crystal & symmetry & method & vibrational free energy (298 K) [meV/atom] \\
\hline
Ba$_{3}$CaIrS$_{6}$ & R$\bar{3}$c & ML-DFT-r2SCAN & -21 \\
Cd$_{2}$GaCr$_{3}$Se$_{8}$ & R$\bar{3}$m & ML-DFT-r2SCAN & -26 \\